Within ML-r2SCAN, the (112) surface of VAgSb [P4/nmm] is found to have a workfunction of 4.31 eV.
Within ML-r2SCAN, Fe71Co8B21 glass (at.%) (remark: a learned potential made the glass) is found to have a ρ of 7.43 g/cm³.
Within ML-RPBE, Y5IrSe4(001) [I4/mmm] is found to have a ΔE_ads(CO) at the RPBE level of -0.65 eV.
Zr2YCu [P4mm] was studied in ML-r2SCAN, where its unscreened plasma frequency equals 3.32 eV.
amorphous Sn8Ge53Sb25Se14 (at.%) was studied in ML-r²SCAN+rVV10 (remark: a learned potential made the glass), where its ΔEf equals 0.07 eV/atom.
Within ML-r2SCAN, Na3Ta3Tl8W3O22 [P1] is found to have a total (electronic + ionic) dielectric constant of 44.5.
Within ML-r²SCAN+rVV10, amorphous B49N51 (at.%, 2.725 g/cm3) (remark: a learned potential made the glass) is found to have a ΔEf of -0.97 eV/atom.
BiAlSn6O16 [Cm] was studied in ML-r2SCAN, where its compression modulus equals 193 GPa.